| formula | space group | method | imaginary dielectric function ε2 (interband only) at 1 eV |
|---|---|---|---|
| Ba₂FeAg₃In₄ | P4̄m2 | ML-r²SCAN+rVV10 | 37.2 |
| TmScSi | P-62m | ML-r2SCAN | 14.7 |
| Sr₆Sc₃Al₇Zn₈As₁₆ | Immm | ML-r2SCAN | 5.26 |
| Nb₂IrAl₃ | Pmmn | ML-r2SCAN | 37.7 |
| Y2VGaC | P4/mmm | ML-r2SCAN | 17.8 |
| MgRuGa | Cmcm | ML-r2SCAN | 15.5 |
| Zr2Ni4ZnGa | P-3m1 | ML-r2SCAN | 25.1 |
| Rh₅Ge₇ | I4mm | ML-r2SCAN | 26.9 |
| LiAlSi₃ | P6₃/mmc | ML-r2SCAN | 4.04 |
| ScUIn₄Ge₄ | C2/m | ML-r2SCAN | 49.5 |
| Ca2CuAg | Amm2 | ML-r2SCAN | 21.9 |
| La₂PtZn₂ | C2/m | ML-r2SCAN | 44.3 |
| IrV₂O₄ | I4₁/amd | ML-r²SCAN+U | 8.5 |
| Ti₄WRu₃ | P4/mmm | ML-r2SCAN | 21.8 |
| AgCu₂Al | Fm3̄m | ML-r2SCAN | 3.77 |
| BaCr₉Ga₂Rh₆ | Cmm2 | ML-r2SCAN | 41.1 |
| Mg6Sc5Zn10Ga6Co2 | Cmcm | ML-r2SCAN | 45.5 |
| Ti₃HfSn₂ | Cmmm | ML-r2SCAN | 35.5 |
| YCrMg₅ | R3̄m | ML-r2SCAN | 39.5 |
| MoBeGa | I4mm | ML-r2SCAN | 19.6 |
| La3Rh7Hf2 | R-3m | ML-r2SCAN | 43.7 |
| Mn₃Pt₁₁ | Amm2 | ML-r2SCAN | 53.4 |
| La₃Mg₃Pt₂In | P6̄2m | ML-r2SCAN | 32.4 |
| HfPt₉Zn₂ | P4/mmm | ML-r2SCAN | 33.8 |